a-In$_{2}$Ti$_{2}$O$_{7}$/4H-SiC interface by ML-r²SCAN with hybrid band edges (remark: a learned potential made the glass; this method failed a lab check) -> conduction band offset (In$_{2}$Ti$_{2}$O$_{7}$ relative to 4H-SiC) -0.8 eV
amorphous HfTiO4 on Ga2AsP by ML-r²SCAN with hybrid band edges (remark: a learned potential made the glass; this method failed a lab check) -> conduction band offset (HfTiO$_{4}$ relative to Ga$_{2}$AsP) 0.7 eV
a-Al$_{0.5}$Ga$_{0.5}$O$_{0.33}$N$_{0.78}$/Si interface by ML-r²SCAN with hybrid band edges (remark: a learned potential made the glass; this method failed a lab check) -> conduction band offset (Al$_{0.5}$Ga$_{0.5}$O$_{0.33}$N$_{0.78}$ relative to Si) 0.2 eV
amorphous Sc0.6Sr0.4O1.3 on Ge by ML-r²SCAN with hybrid band edges (remark: a learned potential made the glass; this method failed a lab check) -> conduction band offset (Sc$_{0.6}$Sr$_{0.4}$O$_{1.3}$ relative to Ge) 2.6 eV
a-GaTbO$_{3}$/Si interface by ML-r²SCAN with hybrid band edges (remark: a learned potential made the glass; this method failed a lab check; 4f levels left out) -> conduction band offset (GaTbO$_{3}$ relative to Si) 0.8 eV
a-P$_{0.6}$Ga$_{0.4}$O$_{2.1}$/4H-SiC interface by ML-r²SCAN with hybrid band edges (remark: a learned potential made the glass; this method failed a lab check) -> conduction band offset (P$_{0.6}$Ga$_{0.4}$O$_{2.1}$ relative to 4H-SiC) 2.5 eV
a-Nd$_{2}$Ti$_{2}$O$_{7}$/4H-SiC interface by ML-r²SCAN with hybrid band edges (remark: a learned potential made the glass; this method failed a lab check; 4f levels left out) -> conduction band offset (Nd$_{2}$Ti$_{2}$O$_{7}$ relative to 4H-SiC) -0.1 eV
a-AlLuO$_{3}$/1L-WS$_{2}$ interface by ML-r²SCAN with hybrid band edges (remark: a learned potential made the glass; this method failed a lab check) -> conduction band offset (AlLuO$_{3}$ relative to WS$_{2}$) 2.5 eV
a-Y$_{0.6}$Al$_{0.4}$O$_{1.5}$/InGaSb$_{2}$ interface by ML-r²SCAN with hybrid band edges (remark: a learned potential made the glass; this method failed a lab check) -> conduction band offset (Y$_{0.6}$Al$_{0.4}$O$_{1.5}$ relative to InGaSb$_{2}$) 3.0 eV
a-ZnO/Si interface by ML-r²SCAN with hybrid band edges (remark: a learned potential made the glass; this method failed a lab check) -> conduction band offset (ZnO relative to Si) -0.9 eV
amorphous Ca0.9Nd0.1O1.05 on 4H-SiC by ML-r²SCAN with hybrid band edges (remark: a learned potential made the glass; this method failed a lab check; 4f levels left out) -> conduction band offset (Ca$_{0.9}$Nd$_{0.1}$O$_{1.05}$ relative to 4H-SiC) -0.7 eV
a-Sm$_{0.6}$P$_{0.4}$O$_{1.9}$/1L-MoS$_{2}$ interface by ML-r²SCAN with hybrid band edges (remark: a learned potential made the glass; this method failed a lab check; 4f levels left out) -> conduction band offset (Sm$_{0.6}$P$_{0.4}$O$_{1.9}$ relative to MoS$_{2}$) 3.4 eV
a-N$_{0.8}$Hf$_{0.2}$O$_{2.4}$/1L-MoS$_{2}$ interface by ML-r²SCAN with hybrid band edges (remark: a learned potential made the glass; this method failed a lab check) -> conduction band offset (N$_{0.8}$Hf$_{0.2}$O$_{2.4}$ relative to MoS$_{2}$) 1.4 eV
a-In$_{0.8}$Ta$_{0.2}$O$_{1.7}$/4H-SiC interface by ML-r²SCAN with hybrid band edges (remark: a learned potential made the glass; this method failed a lab check) -> conduction band offset (In$_{0.8}$Ta$_{0.2}$O$_{1.7}$ relative to 4H-SiC) -1.7 eV
a-Hf$_{0.7}$Nb$_{0.3}$O$_{2.15}$/1L-WS$_{2}$ interface by ML-r²SCAN with hybrid band edges (remark: a learned potential made the glass; this method failed a lab check) -> conduction band offset (Hf$_{0.7}$Nb$_{0.3}$O$_{2.15}$ relative to WS$_{2}$) 0.9 eV
a-Zr$_{0.9}$Ti$_{0.1}$O$_{1.22}$N$_{0.52}$/4H-SiC interface by ML-r²SCAN with hybrid band edges (remark: a learned potential made the glass; this method failed a lab check) -> conduction band offset (Zr$_{0.9}$Ti$_{0.1}$O$_{1.22}$N$_{0.52}$ relative to 4H-SiC) -0.5 eV